| Compound | Method | n-type Schottky barrier [eV] |
|---|---|---|
| orthorhombic perovskite-type SrHfO3 (001) covered by Cr (110) | ML-r2SCAN+rVV10 with HSE06 band edges | 1.3 |
| scheelite-type CaMoO4 (001) covered by Ti (0001) | ML-r2SCAN+rVV10 with HSE06 band edges | 0.6 |
| Zr(0001) on YPO4(100) (zircon structure) | ML-r2SCAN+rVV10 with HSE06 band edges | 2.9 |
| β-YF3-type YF3 (111) covered by Cr (110) | ML-r2SCAN+rVV10 with HSE06 band edges | 3.5 |